- LiH(100)/CoAl₂O₄(100): ML-r2SCAN+rVV10 (remark: this method failed a lab check) interfacial work of separation 1.39 J m-2
- triclinic Co₃Ca₂O₈ in P1̄, No. 2: ML-r2SCAN+U mh 4.1 m_0
- RbBr(100) deposited on K₂PdCl₄(111): ML-r2SCAN+rVV10 with HSE06 band edges valence-band edge of RbBr above that of K₂PdCl₄ 0.25 eV
- Ba₃Pt–amorphous HfO₂ interface: ML-r2SCAN (remark: a learned potential made the glass; this method failed a lab check) effective metal work function 3.24 eV
- (011̄5)-oriented rhombohedral Zn₆Hf₇ surface in R3̄m, No. 166: ML-r2SCAN E_vac − EF 3.89 eV
- rhombohedral CrTi₂BN₂ in R3m, No. 160: ML-r2SCAN estimated E_gap 0.00 eV
- orthorhombic manganese monoboride in Pnma, No. 62: ML-r2SCAN, from the Fermi surface mean plasma frequency 2.69 eV
- P in R-3m, dilute Si solute: ML-r2SCAN+rVV10 ΔH_sol (elemental solute reference) 0.51 eV
- KNb₀.₂₅Ta₀.₇₅O₃/LaLu₀.₇₅Al₀.₂₅O₃ interface, coherently strained to (001)-oriented SrTiO₃: an ML model of a dielectric-dependent hybrid with spin–orbit coupling (remark: this method failed a lab check) valence-band edge of KTa₀.₇₅Nb₀.₂₅O₃ above that of LaAl₀.₂₅Lu₀.₇₅O₃ -0.66 eV
- tetragonal Nd₁₀S₁₉ in P4₂/n, No. 86, substitutional Cl impurity at the S site: ML-HSE06 (remark: further charges may be stable; 4f levels left out) donor level (+/0) above Ev 1.19 eV
- amorphous Si30Te11Se59: ML-r2SCAN (remark: a learned potential made the glass) static dielectric constant ε0 6.41
- monolayer Sb₂Te₃/TaN(100) interface: ML-r2SCAN+rVV10 with HSE06 band edges (remark: this method failed a lab check) n-type Schottky barrier height -0.36 eV